CaO2(001) with a NdAlO3(01-12) overlayer by ML-r2SCAN+rVV10 -> interface dipole -0.53 eV
Yb2ZnSi2 (C2/m) by ML-DFT-r2SCAN -> elastic constant (C44) 57.4 GPa